Fr2KAl9 (I-4m2) / ML-r2SCAN+SOC / conduction spin splitting: 3.5 meV
Tl4Bi2Se5 (Pnma) / ML-r2SCAN+SOC / conduction spin splitting: 0.0 meV
Li3BP2O8 (#15) / ML-r2SCAN+SOC / conduction spin splitting: 0.0 meV
C18H18F2O (P-1) / ML-r2SCAN+SOC / conduction spin splitting: 0.0 meV
H31Ru4C20ClO4 (#2) / ML-r2SCAN+SOC / conduction spin splitting: 0.0 meV
KLi2Ba2F7 (I4/mmm) / ML-r2SCAN+SOC / conduction spin splitting: 0.0 meV
MgLa2O4 (#130) / ML-r2SCAN+SOC / conduction spin splitting: 0.0 meV
USr3O6 (#14) / ML-r2SCAN+SOC / conduction spin splitting: 0.0 meV
CsGeF5 (#74) / ML-r2SCAN+SOC / conduction spin splitting: 0.0 meV
TiMo2Se2S4 (P2/c) / ML-r2SCAN+SOC / conduction spin splitting: 0.0 meV
Ag2BaTe2Se6 (#2) / ML-r2SCAN+SOC / conduction spin splitting: 0.0 meV
C11H13BrAs2O2S2 (#2) / ML-r2SCAN+SOC / conduction spin splitting: 0.0 meV
MgTl2GeSe4 (#121) / ML-r2SCAN+SOC / conduction spin splitting: 0.1 meV
Li6IrRuCl5F7 (C2/m) / ML-r2SCAN+SOC / conduction spin splitting: 0.0 meV
Sn2Ti2Fr2O7 (#164) / ML-r2SCAN+SOC / conduction spin splitting: 0.0 meV
C11H14ClNO3Se (#2) / ML-r2SCAN+SOC / conduction spin splitting: 0.0 meV
CdAl2Br8 (P-4) / ML-r2SCAN+SOC / conduction spin splitting: 0.0 meV
C9H12CoSrO4 (#4) / ML-r2SCAN+SOC / conduction spin splitting: 0.1 meV
Ag2SrO2 (#81) / ML-r2SCAN+SOC / conduction spin splitting: 0.0 meV
C22H30MgCl4O12 (#2) / ML-r2SCAN+SOC / conduction spin splitting: 0.0 meV
In2YLiBr6 (#146) / ML-r2SCAN+SOC / conduction spin splitting: 30.7 meV
B14H11NO7 (#2) / ML-r2SCAN+SOC / conduction spin splitting: 0.0 meV
KHCl2 (Pnnm) / ML-r2SCAN+SOC / conduction spin splitting: 0.0 meV
Ag2SeI2Br4 (#87) / ML-r2SCAN+SOC / conduction spin splitting: 0.0 meV